This document contains no calculations or measurements, only machine-learned estimates of what each named method would give. Some random noise has been added.

The ML-HSE06 hybrid DFT functional places the binding energy of the complex (neutral pair from neutral constituents, energy released on pairing) for interstitial H next to interstitial Ta in HfZrO4 (Pc, an ordered alloy) at 0.6 eV.
For reference, the ML-HSE06 hybrid DFT binding energy (isolated defects minus complex) for neutral defects for C on Al's site next to interstitial Al in α-Al2O3 (R-3c) is 4.35 eV.
Q: What is the ML-HSE06 hybrid DFT binding energy (neutral pair from neutral constituents, positive if bound) for the Cu–Na complex (Cuᵢ–Na_Si) in alpha-quartz SiO₂ (P3₂21)? A: about 9.07 eV.
With exchange and correlation described by ML-HSE06 hybrid DFT, the association energy (neutral defects, isolated defects minus complex) for a nearest-neighbor Si_As–Cd_B pair in cubic boron arsenide is about 0.68 eV.
For reference, the ML-HSE06 hybrid DFT pair dissociation energy (energy needed to split the neutral pair into isolated neutral defects) for a defect pair in 1L tungsten disulfide with O on the S sublattice next to one H atom adsorbed on the sheet is 1.2 eV.
With the ML-HSE06 hybrid DFT functional, the E$_b$ (neutral defects, positive if bound) for the (Na$_\text{In}$ + Cu$_\text{In}$) complex in CuAu-type InGaAs$_2$ (an ordered alloy) works out to about 0.4 eV.
For an O-site vacancy next to Hf-site Zr in zircon-type HfSiO₄, we find the ML-HSE06 hybrid DFT association energy (neutral defects, energy released on pairing) to be 0.32 eV.
The ML-HSE06 hybrid DFT number for the binding energy for neutral pair from neutral constituents (isolated defects minus complex) of the V_Se-Sc_i associate in zinc(II) selenide is 2.01 eV.
